Machine-learning estimates, not calculations

When the Rh2S3 (001)/TiS2 (0001) interface is calculated with ML-estimated r2SCAN+rVV10, the work of separation is 0.4 J/m². We ran ML-estimated r2SCAN+rVV10 on the Li2Se (110)/Sr2GeSe4 (100) interface and found that its work of separation is 0.58 J/m².